# Output of a DFT surrogate for possibly hypothetical materials (not simulated directly)

At the ML-r²SCAN level, Sn3Rh4LaNd2 (space group P-4m2, tetragonal) shows an intraband plasma frequency of 2.9 eV. According to ML-r2SCAN+rVV10, Ta6O19Te2 (space group P6_3/m, hexagonal) has a modulus of rigidity of 53 GPa. At the ML-r²SCAN level, the (131) surface of LaBi3S6 (space group C2/m) shows a surface energy σ of 0.3 J m⁻². According to ML-r²SCAN, a (101)-oriented Sn2Ir2La surface (space group I4/mmm, tetragonal) has a surface energy σ of 1.2 J m⁻². At the ML-r²SCAN level, a (103)-oriented Pt5Fe surface (space group P4/mmm, tetragonal) shows a workfunction of 5.4 eV. According to ML-HSE06, LuRbF4 (space group P2_1/c, monoclinic) has an electronic part of the relative permittivity (ε_el) of 2.0. According to ML-r2SCAN+rVV10, Sb2Te3 monolayer on a Rh(100) electrode has a rigid work of separation of 3.1 J m⁻². According to ML-r²SCAN, Sr and In on each other's sites in Sr11In6O3 (space group I4/mcm) (charge: 0) has a total energy change on exchanging the positions of two nearby atoms of 2.0 eV.